Estimated by a model fitted to DFT

crystal; functional; remark; work of separation [J/m²]
ε-GaSe(0001)/hexagonal ZnS(10-10) stack; surrogate r2SCAN+rVV10; -; 0.26
TiN(100)/PdSb₂(100) stack; surrogate r2SCAN+rVV10; -; 1.05
Y₂C₃(100)/WC(10-10) stack; surrogate r2SCAN+rVV10; -; 2.97
C(111) (diamond structure) covered by Pt(111); surrogate r2SCAN+rVV10; this method failed its lab check; 2.05
Pb(110)/Ba₂ZnSb₂(010) stack; surrogate r2SCAN+rVV10; this method failed a lab check: work of separation; 0.69
Mo(110)/Nb₃B₄(001) stack; surrogate r2SCAN+rVV10; -; 4.7
I4/mcm RbN3(112) on Pnma AlO2H(100); surrogate r2SCAN+rVV10; -; 0.38
P-3m1 Ho2O2Se(01-11) on F-43m GaP(110); surrogate r2SCAN+rVV10; -; 0.7